Machine-learning estimates, not calculations

[estimated HSE06] polar orthorhombic HfO2, nearest-neighbour pair of one Ta atom in place of a host Hf atom and one Sc atom in place of a host Hf atom (remark: shallow levels aren't counted): transition level above valence band (+1/0) = 0.55 eV